A fitted model's guesses.

ML-r2SCAN+rVV10 run on orthorhombic IrAu₄In₅ [Cmmm], (1 0 0) face finished: specific surface energy = 0.94 J m-2
ML-r2SCAN+rVV10 run on monoclinic PaAsNOF₁₁ [P2₁/m] finished: formation enthalpy = -2.59 eV atom⁻¹
ML-DFT-r2SCAN run on monoclinic Ni₅Ba₂Si₄ [C2/m] finished: compression modulus = 70 GPa
ML-r2SCAN+rVV10 with HSE06 band edges run on tetragonal Bi₃Ca₅F [I4/mcm], Li_Ca center, in the growth that favours it most (remark: further charges may be stable) finished: defect formation energy with E_F halfway between the VBM and CBM = 0.12 eV